1. YRh2Mg (P63/mmc): ML-r²SCAN predicted E$_g$ 0.0 eV
2. YNiBi(100) with a SiS$_2$(010) overlayer: ML-r2SCAN+rVV10 with HSE06 band edges valence band offset (SiS$_2$ relative to YNiBi) -3.0 eV
3. Cu2ZnAsS4 (I-42m): ML-r2SCAN+D3 compression modulus 74 GPa
4. Ti2Ir2Au (P4/mbm): ML-r²SCAN compression modulus 216 GPa
5. Mn$_6$TiO$_8$ (Fm$\bar{3}$m, #225), O vacancy (V$_{\mathrm{O}}$): ML-r2SCAN with HSE06 band edges (remark: further charges may be stable) (+/0) level relative to the valence band maximum 2.0 eV
6. amorphous Ta43Si33La24 oxynitride with 20% N: ML-r²SCAN (remark: a learned potential made the glass) formation energy per atom (ΔE$_f$) -2.7 eV/atom
7. KAgLaCl$_5$ (C2/c, #15): ML-r2SCAN+rVV10 hole effective mass m$_p$* 7 mₑ
8. AlHSe (P4$_2$/mmc, #131), temp. 300 K: ML-r²SCAN lattice contribution to thermal conductivity in the isotopically pure limit 14 W/m-K
9. Te in Cu at 900 K: ML-r²SCAN grain-boundary segregation free energy ΔG$_{seg}$ -0.9 eV
10. Al$_6$V$_7$Zn$_{21}$ (P2/m, #10): ML-r²SCAN formation enthalpy -0.1 eV/atom
11. C$_3$H$_{10}$N$_2$O$_3$ (P2$_1$/c, #14): ML-r²SCAN low-frequency dielectric constant 4.3
12. Ge (I41/amd), dilute Cu solute: ML-r²SCAN solution enthalpy referenced to the pure solute element 0.7 eV
13. Ti$_3$CuIn (C2/m, #12): ML-r²SCAN formation enthalpy -0.1 eV/atom
14. BiGeTe$_3$ (C2/m, #12), temp. 300 K: ML-r2SCAN+rVV10 lattice contribution to thermal conductivity in the isotopically pure limit 1.0 W/m-K
15. Y$_7$BiGe$_7$ (P4/mmm, #123): ML-r²SCAN formation enthalpy -0.9 eV/atom
16. ZrAlGe$_2$ (P4/mmm, #123), (1 1 1) slab: an ML model of the study of adsorption in HSE06 (starting from r2SCAN's structures) HSE06 adsorption energy of H 0.1 eV
17. Cr(110)/rutile-type SnO$_2$(100): ML-r2SCAN+rVV10 with HSE06 band edges electron injection barrier -0.5 eV
18. double perovskite Sr$_2$EuRuO$_6$, temp. 300 K: ML-r²SCAN lattice contribution to thermal conductivity in the isotopically pure limit 2.9 W/m-K
19. monolayer GaTe on Ag(100): ML-r2SCAN+rVV10 unrelaxed work of adhesion 0.6 J/m²
20. Sr$_2$ZrNbO$_6$ (C2/m, #12): ML-HSE06 predicted E$_g$ 0.0 eV
21. LaIrPtAl5 (Imm2): ML-r²SCAN predicted E$_g$ 0.0 eV
22. NiIr$_2$Te$_2$ (Ibam, #72): ML-r²SCAN predicted E$_g$ 0.0 eV
23. MgGaON (Pca2$_1$, #29), Pt interstitial (Pt$_{\mathrm{i}}$): an ML model of the study of a defect (r2SCAN, against HSE06's band edges) (remark: further charges may be stable) defect formation energy for a midgap Fermi level, minimized over the allowed atomic chemical potentials 6.6 eV
24. InAlP (In fraction 0.1875)/In$_{0.5625}$Al$_{0.125}$Ga$_{0.3125}$P, strained to AlP (001): ML-HSE06 + SOC (remark: this method failed a lab check) conduction band offset (In$_{0.5625}$Al$_{0.125}$Ga$_{0.3125}$P relative to In$_{0.1875}$Al$_{0.8125}$P) 0.3 eV